A fitted model's guesses for known or invented materials:

Calculations on the (11-1) facet of monoclinic As4Se4 (P2_1/c) with ML-r2SCAN+rVV10 yield a surface energy of 0.20 J/m2.

With ML-r2SCAN meta-GGA, we obtain for cubic VSi19CN29H10 (P2_13) a shear modulus of 93 GPa.

With ML-HSE06 hybrid DFT, we obtain for orthorhombic AgGeY (Pnma) an estimated band gap of 0.00 eV.

With ML-r2SCAN meta-GGA, we obtain for Ra3SiGe4N4O7 (Pm) a static dielectric constant of 11.5.

Calculations on the interface between amorphous Hf0.6Sc0.4O1.8 and GaN with ML-r2SCAN with hybrid band edges (remark: a learned potential made the glass; this method failed a lab check) yield an electron barrier of 1.82 eV.

With ML-r2SCAN+rVV10, we obtain for Sr3BiAs (Pmmn) a shear modulus of 20.3 GPa.

Calculations on tetragonal Ba4Fe2S5Te2 (P4/mbm) with ML-r2SCAN+rVV10 yield a bulk modulus of 43.5 GPa.

Calculations on BeF2(10-10) (P3_121) on a MgS(100) (Fm-3m) substrate with ML-r2SCAN+rVV10 with HSE06 band edges yield a valence offset (film less substrate) of -5.39 eV.

Calculations on Y4CrOS6 (P-1) with ML-r2SCAN meta-GGA yield an electronic permittivity of 6.94.

With ML-r2SCAN, quasi-harmonic to first order, we obtain for tetragonal MgSb2Y (P4/nmm) a mean linear thermal expansion at 300 K by r2SCAN of 16.2 10⁻⁶/K.

With ML-r2SCAN+rVV10, we obtain for amorphous (B2O3)0.739(SiO2)0.261 (remark: a learned potential made the glass) a density of 2.05 g/cm³.

With ML-r2SCAN meta-GGA, we obtain for In3Nb on amorphous ZrO2 (remark: a learned potential made the glass; this method failed a lab check) an effective work function of 4.05 eV.

Calculations on cubic O6Sc3Ti (Ia-3) with ML-r2SCAN, quasi-harmonic to first order yield a mean linear thermal expansion at 300 K by r2SCAN of 7.4 10⁻⁶/K.

Calculations on V_H in orthorhombic H6Mg2NiRb2 (Pnma) with ML-r2SCAN with HSE06 band edges (remark: further charges may be stable) yield a transition level above valence band (0/-1) of 1.90 eV.

With ML-r2SCAN with HSE06 band edges, we obtain for RhSn2/H-terminated diamond(001) (remark: this method failed a lab check) an electron barrier of 4.91 eV.

With ML-r2SCAN meta-GGA, we obtain for tetragonal CoMg2MnSc (P4/m) a plasma frequency of 2.73 eV.

Calculations on Nb3Os/AlGaN2(0001) with ML-r2SCAN with HSE06 band edges (remark: this method failed a lab check) yield an electron barrier of 1.23 eV.

With an ML model of a learned potential, we obtain for amorphous Ga10Sb5Te85 (at.%) a density of 5.74 g/cm³.

With ML-PBEsol+SOC, we obtain for tetragonal Al2LaMn5 (I4/mmm) a resistivity at 300 K of 108 μΩ cm.

With ML-r2SCAN with HSE06 band edges, we obtain for HfNi2Ga/GaN(10-10) (remark: this method failed a lab check) an electron barrier of 0.79 eV.

With ML-r2SCAN meta-GGA, we obtain for the (010) facet of orthorhombic Cd5Cs4Cu2S8 (Pban) (from the bulk band edges) an ionization potential of 3.87 eV.

With ML-r2SCAN+rVV10, we obtain for orthorhombic Be5SSe4 (Imm2) a formation energy of -1.00 eV/atom.

With ML-r2SCAN meta-GGA, we obtain for monoclinic Ca2F7Rb3 (P2_1/c) an electron effective mass of 0.55 m_e.

With ML-r2SCAN+rVV10 with HSE06 band edges, we obtain for a vanadium interstitial in orthorhombic Cu2InSe4V (Ama2) (under the most favorable growth conditions for the defect) (remark: further charges may be stable) a formation energy with Fermi level in mid gap of 1.84 eV.

With ML-r2SCAN meta-GGA, we obtain for orthorhombic Ge5MgZn6 (Immm) a formation energy of 0.11 eV/atom.

Calculations on orthorhombic AgBr5MgTl2 (Cmc2_1) with ML-r2SCAN+rVV10 yield a bulk modulus of 22.7 GPa.

With ML-r2SCAN+rVV10, we obtain for Rb2ZrTeS2 (Cmcm) an estimated band gap of 1.44 eV.

With ML-r2SCAN meta-GGA, we obtain for the (100) facet of orthorhombic CaO3Ti (Pnma) (from the bulk band edges) an ionization potential of 6.84 eV.

With ML-r2SCAN+U, we obtain for Zn2CrO2(BO3) (Pbam) a bulk modulus of 180 GPa.

With ML-r2SCAN+rVV10 with HSE06 band edges, we obtain for SnTe(111) (Fm-3m) on a BaAl2O4(0001) (P6_322) substrate a valence offset (film less substrate) of 3.99 eV.

Calculations on BP7Pd52 (Imm2) with ML-r2SCAN meta-GGA yield a shear modulus of 38.7 GPa.

With ML-r2SCAN meta-GGA, we obtain for the (100) facet of monoclinic MgPdTe4 (P2/m) an adsorption energy of OOH by r2SCAN of 4.06 eV.